Estimates, from a fitted model

For each compound: ML-estimated static dielectric constant; ML-estimated Debye temperature Θ_D [K]
Sr3Ta2CuO9 26.6, 380
Nd0.33VBi0.67O4 26.5, 320
Ba6V2Si6Zn3O26 9.5, 410
PrCu2O5 14.3, 390
Ti0.67Sn0.33PbO3 502, 310
Li0.2Rb0.8NbGeO5 21.5, 400
Cs3PS3 7.7, 140
EuMg2As2 14.1, 310
orthorhombic F [No. 64] 2.69, 150
K5Zr2F13 7.5, 300
Na0.595Li0.105MnO2 11.7, 480
AgBiTeMoO8 25.6, 290
Mg2ErO5 10.7, 560
SrCuAs2O7 8.4, 370
Rb2Cd(TeO3)2 9.6, 230
Ta2Al9Ga3O23 11.4, 660